# Output of a DFT surrogate for possibly hypothetical materials

According to ML-DFT-r2SCAN, the (102) face of TiHfSi2O8 (Pmmm) has a tensile surface stress averaged over directions of 1.18 N/m. At the ML-DFT-r2SCAN level, Sn3Co2AlS8 (C2/m) shows a density of 4.49 g/cm³.